formula  symmetry  theory  result
SnPd$_3$(021) surface  Pmmn, orthorhombic  ML-r2SCAN+rVV10  workfunction 4.80 eV
Mg$_6$Mo$_{16}$Si$_7$  Fm$\bar{3}$m, cubic  ML-GGA-PBEsol  modulus of elasticity in shear 81 GPa